# Values estimated by a neural network for known or invented materials (not calculations)

Compound	Symmetry	Method	m_e* [m_e]
Si14H13N5O2S	P-1	ML-r²SCAN+rVV10	2.67